Surrogate-model predictions

baddeleyite-type HfO2, 1NN complex of a single Cu interstitial with N at an interstitial site; ML-estimated HSE06; charge-neutral pair binding energy 3.28 eV